{"formula": "AsSc3Se6", "sg": "R3", "xc": "ML-r2SCAN", "predicted bandgap [eV]": 1.5}
{"formula": "glassy Ti-Y-Si-O (cation ratio Ti:Y:Si = 48:27:25)", "xc": "ML-r2SCAN", "remark": "a learned potential made the glass", "predicted band gap including tail states [eV]": 3.2}
{"formula": "CsPd2InS4", "sg": "I-42m", "case": "(001) surface, from the bulk band edges", "xc": "ML-HSE06", "valence band maximum below the vacuum level [eV]": 3.7}
{"formula": "orthorhombic Ag5 Al2 Y1", "sg": "Immm", "case": "neutral Y vacancy (V_Y), Y-rich limit", "xc": "ML-r2SCAN", "formation energy E_f [eV]": 3.0}
{"formula": "amorphous SiO2/HfO2 gate stack with 75% In–25% Lu oxide dipole layer", "xc": "ML-r2SCAN", "remark": "a learned potential made the glass; this method failed a lab check; the HfO2 is largely crystalline", "Vth change [V]": -0.16}
{"formula": "ZrV gate electrode on a-ZrO2", "xc": "ML-r2SCAN", "remark": "a learned potential made the glass", "ideal work of separation with unrelaxed surfaces [J/m²]": 4.2}
{"formula": "LaPt2Sc7", "sg": "I4/mmm", "case": "(101) surface", "xc": "ML-r2SCAN", "surface energy σ [J/m²]": 1.2}
{"formula": "ZnGaPO", "sg": "P21/c", "xc": "ML-HSE06", "ΔHf [eV atom⁻¹]": -1.0}
{"formula": "rhombohedral Na8 S1 Se4 Tc3", "sg": "R-3m", "case": "neutral Na vacancy (V_Na), Na-rich limit", "xc": "ML-r²SCAN+rVV10", "formation energy E_f [eV]": 1.0}
{"formula": "glassy gallium-germanium-tellurium-selenium (22 at.% Ga, 22 at.% Ge, 46 at.% Te and 10 at.% Se)", "xc": "ML-r²SCAN with HSE06's shift", "remark": "a learned potential made the glass; this method failed a lab check", "predicted optical band gap (Tauc) [eV]": 0.8}
{"formula": "Fd-3m SrPd2(100)/F-43m ZnS(110) Schottky contact", "xc": "ML-r²SCAN+rVV10 with HSE06 band edges", "remark": "this method failed a lab check", "Schottky barrier height for electrons [eV]": 1.4}
{"formula": "rhombohedral Al1 Ga1 Li2 O4(01-12) surface", "sg": "R-3m", "xc": "ML-r2SCAN", "surface energy σ [J/m²]": 1.2}